These calculated values have been blurred a little, so none is exact

Crystal, Space group, Case, Functional, Remark, Result
monoclinic ZrO2, P21/c, Ge on Zr's site next to La on Zr's site, approximate hybrid DFT (HSE06), the host may rearrange around Ge_Zr–La_Zr(+1), "binding energy E_b ((Ge_{Zr}–La_{Zr}) (q = +1) from Ge_{Zr} (q = +1) + La_{Zr} (q = 0), positive means attraction) 0.8 eV"
monoclinic gallium(III) oxide, -, Zr_{Ga}–Zr_{Ga} pair, approximate hybrid DFT (HSE06), -, "binding energy E_b ((Zr_{Ga}–Zr_{Ga}) (q = +2) from Zr_{Ga} (q = +1) + Zr_{Ga} (q = +1), positive means attraction) -0.32 eV"
sapphire (aluminum oxide), -, Hf_{Al}–F_{O} pair, approximate hybrid DFT (HSE06), -, "binding energy E_b ((F_{O}–Hf_{Al}) (q = +2) from F_{O} (q = +1) + Hf_{Al} (q = +1), positive means attraction) -0.5 eV"
zincblende zinc sulphide, F-43m, Na_{Zn}–Al_{Zn} pair, approximate hybrid DFT (HSE06), -, "binding energy E_b ((Al_{Zn}–Na_{Zn}) (q = 0) from Al_{Zn} (q = +1) + Na_{Zn} (q = -1), positive means attraction) 0.32 eV"
4H-SiC, P63mc, Ga on Si's site next to S on C's site, approximate hybrid DFT (HSE06), -, "binding energy E_b (E_F = E_v + E_g/2, positive means attraction) 1.48 eV"
ZB indium phosphide, -, H_{i}–N_{P} pair, approximate hybrid DFT (HSE06), -, "binding energy E_b (neutral pair from neutral constituents, positive means attraction) 1.28 eV"
bixbyite indium(III) oxide, -, F_{i}–Mg_{In} pair, approximate hybrid DFT (HSE06), Mg_In–F_i can rearrange into a lower defect; F_i can rearrange into a lower defect, "binding energy E_b ((Mg_{In}–F_{i}) (q = -2) from Mg_{In} (q = -1) + F_{i} (q = -1), positive means attraction) -0.76 eV"
α-quartz silica, P3221, Cu_{i}–S_{O} pair, approximate hybrid DFT (HSE06), -, "binding energy E_b (neutral pair from neutral constituents, positive means attraction) 0.51 eV"
tetragonal tin monoxide, -, Na_{Sn}–Ga_{Sn} pair, approximate hybrid DFT (HSE06), -, "binding energy E_b (neutral pair from neutral constituents, positive means attraction) 1.1 eV"
wurtzite ZnO, P63mc, Na on Zn's site next to a vacancy of O, approximate hybrid DFT (HSE06), a level of Na_Zn may be missing, "binding energy E_b (p-type limit, E_F = E_v, positive means attraction) 1.2 eV"
HfZrO4, Pc, "Mg on Hf's site next to N on O's site, an ordered alloy", approximate hybrid DFT (HSE06), the host may rearrange around N_O(+5); N_O(+5) may not be converged, "binding energy E_b ((Mg_{Hf}–N_{O}) (q = +3) from Mg_{Hf} (q = -2) + N_{O} (q = +5), positive means attraction) 3.67 eV"
diamond cubic silicon, Fd-3m, Zn_{Si}–Ge_{Si} pair, approximate hybrid DFT (HSE06), -, "binding energy E_b ((Ge_{Si}–Zn_{Si}) (q = -1) from Ge_{Si} (q = 0) + Zn_{Si} (q = -1), positive means attraction) -0.13 eV"